Rough figures, taken from calculations and perturbed at random.

If you need the migration energy (E_m) for three-dimensional transport for migration of the N interstitial in zincblende GaP (1- charge state), approximate HSE06 gives about 2.04 eV.
Approximate HSE06 | Ca migration by the interstitial mechanism in LaAlO3 (R-3c, rhombohedral, charge +2) | migration barrier E_m in the [1 2 1̄] direction | 1.44 eV
[approximate r²SCAN] The (0 0 1) in-plane migration barrier for migration of the P interstitial in ordered zincblende InGaAs₂ (1+ charge state) is about 1.05 eV.
For Cl migration by the interstitial mechanism in Cu2O (Pn-3m, cuprite, charge -1) (remark: The lowest form's or the saddle's largest moves, in the smaller cell and then in HSE06, add up to over 0.8 Å, so HSE06's value is less sure), approximate r²SCAN gives the migration energy (E_m) for three-dimensional transport as about 0.18 eV.
Q: What is the approximate r²SCAN migration barrier E_m in the [0 1 0] direction for migration of the Cl interstitial in θ-Al₂O₃ (1- charge state)? A: about 0.25 eV.
Next is migration of the Pd interstitial in rhombohedral LaAlO₃ (2+ charge state), where approximate r²SCAN puts the migration energy (E_m) for three-dimensional transport at 3.46 eV.
Estimated migration energy (E_m) for three-dimensional transport for migration of the Zn interstitial in zincblende GaP (neutral charge state) (approximate HSE06): 1.02 eV.
For v_{Si}-mediated O_{Si} diffusion in 3C-SiC (neutral charge state, unpaired electrons: 2) (remark: The search reached its limit of time before it had tried every likely hop, so a lower path is likelier than usual; In r2SCAN the search met a form with two or more host atoms on other elements' sites, 4.7 eV under the path's top; The r2SCAN search in 128 sites also met a path whose top is at only about 6.1 eV; If the spin changes on the way, to 0 unpaired electrons, the barrier in r2SCAN could be as low as 4.90 eV, or lower if opposite spins part; If the spin changes on the way, to 0 unpaired electrons, the barrier in HSE06 could be as low as 5.23 eV, or lower if opposite spins part; In r2SCAN, in the smaller cell, this record's own spin lies at only 5.03 eV at the highest saddle of the path with 0 unpaired electrons), approximate HSE06 gives the migration energy (E_m) for three-dimensional transport as 7.2 eV.
Based on approximate r²SCAN, the migration barrier E_m in the [0 1 0] direction for migration of the Ar interstitial in ordered crystalline InGaZnO₄ (neutral charge state) is estimated at about 0.37 eV.
With exchange and correlation described by approximate HSE06, the migration barrier E_m in the [0 0 1] direction for v_{O}-mediated S_{O} diffusion in rutile SnO₂ (2+ charge state) is about 2.1 eV.
Entry for migration of the F interstitial in diamond-cubic Si (1+ charge state) (remark: At the lowest form or the saddle a carrier is only weakly bound, and spreads over much of the supercell): approximate HSE06 migration energy (E_m) for three-dimensional transport = 1.81 eV.
The approximate r²SCAN number for the (0 0 1) in-plane migration barrier of migration of the Ga interstitial in hexagonal La₂O₃ (3+ charge state) (remark: The lowest form's or the saddle's largest moves, in the smaller cell and then in HSE06, add up to over 0.8 Å, so HSE06's value is less sure) is 0.61 eV.
According to approximate HSE06, the migration energy (E_m) for three-dimensional transport for v_{In}-mediated Hf_{In} diffusion in zincblende InP (2- charge state) equals about 1.93 eV.
The migration energy (E_m) for three-dimensional transport that approximate HSE06 assigns to migration of the Co interstitial in bixbyite In₂O₃ (2+ charge state, unpaired electrons: 3) is 0.14 eV.
